Please note that all values here are machine-learned estimates of the indicated method's results, not actual calculations or measurements. Some random noise has been added.

For a system consisting of Se substituting for Si and an interstitial Al atom in adjacent positions in the SiGe, ordered as zinc blende (the real alloy is random) lattice, the surrogate HSE06 complex binding energy (sum of the two neutral formation energies minus that of the neutral pair) is 1.7 eV.
When the nearest-neighbour pair of the Sc-on-Si substitution and the Ge vacancy in SiGe (F-43m) is treated with surrogate HSE06, the defect binding energy (pair and separate parts all uncharged, positive means bound) is 2.7 eV.
Turning to the Pd interstitial at the plane of contact between WNi4 and Si(001) (remark: an idealized interface), the surrogate r2SCAN dopant segregation energy (best interface site relative to the semiconductor interior, negative if the interface is preferred) amounts to -1.5 eV.
The table lists the surrogate HSE06 pair binding energy for a pair of adjacent defects in SiGe, ordered as zinc blende (the real alloy is random) comprising Zn at a site normally held by Ge and interstitial Al (remark: all defects neutral) as 2.3 eV.
For C at an interstitial site as a nearest neighbour of the Re-on-Ga substitution in GaSb (F-43m), the binding energy (drop in energy from two distant neutral defects to one neutral pair) expected from surrogate HSE06 is 2.68 eV.
In this work, the defect binding energy (pair and separate parts all uncharged, positive means bound) for substitutional S on the C site and interstitial Fe in adjacent positions in the 4H-SiC lattice at the surrogate HSE06 level is about 1.1 eV.
This section concerns the nearest-neighbour pair of Ag on the Si sublattice and substitutional Ca on the Si site in SiGe, ordered as zinc blende (the real alloy is random) (remark: all defects neutral), whose defect-defect binding energy in surrogate HSE06 is 0.8 eV.
Within surrogate r2SCAN+rVV10, the relaxed separation energy per unit area for Ag(001) deposited over 0.33 ML of B on ZnO(10-10) (wurtzite structure) (remark: this method failed a lab check: a work of adhesion's change between two substrates) comes to 1.67 J/m².
Note on an interstitial Fe atom at the interface between Zr5Ge3 and SiGe(001) (remark: an idealized interface): best-site segregation energy (interface minus semiconductor interior) with surrogate r2SCAN is -2.56 eV.
Next is a pair of adjacent defects in hafnon, HfSiO4 comprising the C-on-Si substitution and Sb at a site normally held by O, where surrogate HSE06 puts the neutral-pair binding energy at 2.6 eV.
At the surrogate r2SCAN level, the work of separation (relaxed separated slabs minus the joined interface, per unit area, with the impurity on its preferred side) for a layer of Sb(0001) on a substrate of fluorite-type CoSi2(111) with an amount of S equivalent to 0.57 ML sandwiched between them (remark: not checked against measurements) is about 0.06 J/m2.
